Neural-network predictions for real and hypothetical materials (not simulated directly).

crystal  symmetry  case  method  remark  result
Sc2S3  C2/m  Hf on Sc's site  ML-HSE06  further charges may be stable  (1+/0) level relative to the valence band maximum 1.93 eV
monoclinic In31Bi29O  #8  -  ML-HSE06  -  estimated electronic band gap 0.00 eV
amorphous Sn37Sb23Te40  -  -  ML-r2SCAN+rVV10  a learned potential made the glass  E 27.5 GPa
BaSrTeO5  Pnma  (001) surface  ML-r2SCAN  -  surface energy per unit area 0.86 J m⁻²
Na2RuOsO6  P21/c  (100) surface  ML-r2SCAN  -  work function φ 4.80 eV
triclinic Li2ScMo2As5S8  #1  Vac_As  ML-HSE06  further charges may be stable  (0/1-) level relative to the valence band maximum 0.78 eV
monoclinic CaMgSn5  #5  -  ML-r2SCAN  -  modulus of rigidity (G) 15.9 GPa
orthorhombic Cs2GeAs2  #72  (010) face  ML-r2SCAN  -  ionization potential (IP) 2.38 eV
monoclinic La2Ti4O11  #15  T = 300 K  ML-r2SCAN  -  isotopically pure lattice thermal conductivity 2.71 W/m·K
triclinic ZnIn2PtN4  #1  -  ML-r2SCAN  -  estimated electronic band gap 0.00 eV
amorphous Ba0.57Al0.35La0.08O1.215  -  -  ML-r2SCAN+rVV10  a learned potential made the glass  E 54 GPa
orthorhombic CaTiO3  #62  Vac_O, in the growth regime where the defect forms most readily  ML-r2SCAN with HSE06 band edges  further charges may be stable  formation energy (EF = Eg/2) -2.52 eV
GaAs/GaP heterojunction (substrate: Al0.25Ga0.75As(001))  -  -  ML-HSE06 with spin–orbit coupling  this method failed a lab check  conduction-band offset (GaP minus GaAs) 0.02 eV
trigonal Zr30NiIn4AsBi18  #157  -  ML-r2SCAN  -  estimated electronic band gap 0.00 eV
triclinic Na3Sc2Nb2PoF14  #2  T = 300 K  ML-r2SCAN  -  isotopically pure lattice thermal conductivity 1.16 W/m·K
orthorhombic KGdMo2O8  #25  -  ML-r2SCAN+U  without LO-TO splitting  ω_max(Γ) 956 1/cm
amorphous Ge92Sr8 oxynitride with 24% N  -  -  an ML model of a learned potential  -  mass per unit volume 3.82 g cm⁻³
BiAlO3/BiScO3 heterojunction (substrate: KTa0.5Nb0.5O3(001))  -  -  an ML model of a dielectric-dependent hybrid with spin–orbit coupling  this method failed a lab check  conduction-band offset (BiScO3 minus BiAlO3) 1.09 eV
a-P0.7Hf0.3O2.35 on a GaN substrate  -  -  ML-r2SCAN with hybrid band edges  a learned potential made the glass; this method failed a lab check  conduction-band offset (P0.7Hf0.3O2.35 minus GaN) 4.11 eV
triclinic ordered Ba0.75Sr0.25MoO4  #1  (001) face  ML-r2SCAN  -  ionization potential (IP) 6.95 eV
monoclinic Na6Eu3GaPb6O15  #7  neutral Vac_Ga, μ_Ga at the Ga-rich limit  ML-r2SCAN  -  formation enthalpy 5.13 eV
AlGaAs (62.5% Al)/GaAs heterojunction (substrate: Ge(110))  -  -  ML-HSE06 with spin–orbit coupling  this method failed a lab check  conduction-band offset (GaAs minus Al0.625Ga0.375As) -0.29 eV
Fm-3m Ag(111) on R-3m Ba3V2O8(01-12), fit 3  -  -  ML-r2SCAN+rVV10 with HSE06 band edges  this method failed a lab check  Schottky barrier Φn 1.55 eV
tetragonal LiBa2P  #137  (001) face  ML-r2SCAN+rVV10  -  surface energy per unit area 0.36 J m⁻²